* barium selenide BaSe3 in P-42_1m, substitutional fluorine impurity at the selenium site: ML-DD-RSH-CAM (remark: further charges may be stable) transition level below conduction band (+1/0) 1.60 eV
* magnesium carbide Mg2C3 in Pnnm, substitutional nitrogen impurity at the carbon site: ML-r²SCAN with HSE06 band edges (remark: further charges may be stable) transition level below conduction band (+1/0) 0.61 eV